Surrogate-model predictions

Compound  Symmetry  Case  Theory  Result
rutile SnO2  P42/mnm  nearest-neighbor pair of a N_i interstitial and a Ni_Sn substitution  ML-HSE06  complex binding energy, Ni_Sn(-2) + N_i(+1) → Ni_Sn–N_i(-1) 1.98 eV
MgO  Fm-3m  C on O's site next to Na on Mg's site  ML-HSE06  pair binding energy for a Fermi level at the valence band's top 2.83 eV
θ-Al2O3  -  sodium interstitial beside interstitial hydrogen  estimated HSE06  binding energy of the complex formed via H_i(+1) + Na_i(+1) → H_i–Na_i(+2) -0.39 eV
zircon-type HfSiO4  -  carbon substituting for oxygen paired with tantalum in place of one hafnium atom  ML-predicted HSE06  complex binding energy, C_O(+6) + Ta_Hf(+1) → C_O–Ta_Hf(+7) -2.14 eV
4H-SiC  -  nearest-neighbour pair of P at a site normally held by C and one K atom in place of a host C atom  ML-estimated HSE06  energy released by the reaction K_C(-3) + P_C(+1) → K_C–P_C(-2) 0.9 eV
ZrSiO4  I41/amd  Co atom at an interstitial site beside Sb at a Zr site  ML-estimated HSE06  binding energy (positive if they attract) (Sb_Zr(-1) + Co_i(-1) → Sb_Zr–Co_i(-2)) 0.53 eV
diamond-cubic Ge  Fd-3m  Te on Ge's site next to interstitial O  estimated HSE06  binding energy (positive if they attract) (Te_Ge(+2) + O_i(0) → Te_Ge–O_i(+2)) 0.11 eV
zinc-blende InP  -  Se on P's site next to interstitial Cr  estimated HSE06  binding energy with the Fermi level at the conduction band's bottom 0.11 eV
hexagonal La2O3  P-3m1  pair made of cadmium at the lanthanum position and interstitial vanadium  estimated hybrid DFT (HSE06)  binding energy (positive if they attract) (between neutral defects) 4.19 eV
wurtzite GaN  -  Ge_Ga-Mn_Ga complex  ML-estimated HSE06  stabilization energy of the pair in Ge_Ga(+1) + Mn_Ga(0) → Ge_Ga–Mn_Ga(+1) 0.09 eV
bulk 2H-MoS2  -  Nb_Mo-V_S complex  ML-predicted HSE06  binding energy for E_F pinned at the conduction band's bottom -0.53 eV
crystalline InGaZnO4, with Ga and Zn ordered in rows  -  P on the O sublattice immediately neighbouring the Si-on-In substitution  ML-predicted HSE06  binding energy (positive if they attract) (P_O(0) + Si_In(+1) → P_O–Si_In(+1)) 0.66 eV
monoclinic ZrO2  -  nearest-neighbour configuration of Ti on the Zr sublattice and the P-on-O substitution  ML-estimated HSE06  equilibrium binding energy at the host's own trapped hole's level 0.8 eV
diamond cubic Si  -  substitutional Sb on the Si sublattice beside Pd on the Si site  ML-predicted HSE06  reaction energy gain for Pd_Si(-1) + Sb_Si(+1) → Pd_Si–Sb_Si(0) 0.56 eV
rutile GeO2  P42/mnm  Al_Ge substitutional defect immediately neighbouring a single F interstitial  ML-predicted HSE06  binding energy in the neutral charge state 1.2 eV
zinc-blende GaSb  F-43m  extra O atom between lattice sites as a nearest neighbour of C on the Ga sublattice  surrogate HSE06  binding energy of the complex formed via C_Ga(-1) + O_i(0) → C_Ga–O_i(-1) 0.62 eV
2H-WS2  P63/mmc  complex of the O-on-S substitution and substitutional P on the W site at nearest-neighbour separation  ML-predicted HSE06  binding energy (positive if they attract) (O_S(0) + P_W(0) → O_S–P_W(0)) 0.07 eV
β-Si3N4  -  C_N-Mg_Si complex  ML-estimated HSE06  complex binding energy with E_F at the valence band's top 2.73 eV
bixbyite In2O3  Ia-3  arsenic on the oxygen site paired with interstitial fluorine  ML-predicted HSE06  reaction energy gain for As_O(+1) + F_i(-1) → As_O–F_i(0) 1.04 eV
monoclinic HfO2  P21/c  complex of an extra Ni atom between lattice sites and a single Na atom replacing Hf at nearest-neighbour separation  estimated HSE06  binding energy evaluated at the host's own trapped hole's level 0.43 eV
β-Ga2O3  -  nearest-neighbor pair of tungsten on the gallium site and tin in place of one gallium atom  ML-predicted HSE06  binding energy (attraction positive) for Sn_Ga(+1) + W_Ga(+3) → Sn_Ga–W_Ga(+4) -1.04 eV
cubic Y2O3  Ia-3  substitutional Sr on the Y site and the P-on-O substitution on neighbouring sites  ML-estimated HSE06  charge-neutral pair binding energy 2.63 eV
tetragonal SrTiO3  -  nearest-neighbor pair of substitutional Sn on the Sr sublattice and Mn in place of one Sr atom  ML-estimated HSE06  energy released by the reaction Mn_Sr(-1) + Sn_Sr(0) → Mn_Sr–Sn_Sr(-1) 0.16 eV
cubic GaAs  -  substitutional Y on the Ga sublattice paired with a Ga vacancy  ML-HSE06  fixed-charge binding energy for Y_Ga(0) + v_Ga(-1) → Y_Ga–v_Ga(-1) 0.41 eV
rutile TiO2  -  nearest-neighbor pair of a Na interstitial and the O vacancy  estimated HSE06  fixed-charge binding energy (q = +3) 0.07 eV
cuprite Cu2O  -  Co_i defect as a nearest neighbour of an interstitial N atom  ML-predicted HSE06  binding energy for all-neutral constituents 1.75 eV
HfZrO4  Pc  Be_i interstitial beside a V_O vacancy, an ordered alloy  estimated HSE06  energy lowering upon pairing, v_O(0) + Be_i(+2) → v_O–Be_i(+2) 1.24 eV
diamond (C)  -  one Be atom in place of a host C atom and the Be_C substitutional defect side by side  ML-predicted HSE06  binding energy of the complex formed via Be_C(0) + Be_C(+1) → Be_C–Be_C(+1) 4.34 eV
h-BN  -  Be on the B sublattice paired with one F atom in place of a host N atom at nearest-neighbour distance  surrogate HSE06  complex binding energy, Be_B(-1) + F_N(+1) → Be_B–F_N(0) 2.51 eV
sinoite (Si2N2O)  -  Zn on Si's site next to interstitial Na  estimated HSE06  binding energy (attraction positive) for Zn_Si(-2) + Na_i(-1) → Zn_Si–Na_i(-3) -0.29 eV
zinc-blende ZnS  -  scandium on the zinc site beside substitutional indium on the zinc sublattice  ML-estimated HSE06  binding energy at E_F = the conduction band's bottom 0.4 eV
α-quartz SiO2  -  nearest-neighbor pair of a Cr atom at an interstitial site and Ag at a Si site  ML-predicted HSE06  reaction energy gain for Ag_Si(-1) + Cr_i(+1) → Ag_Si–Cr_i(0) 4.03 eV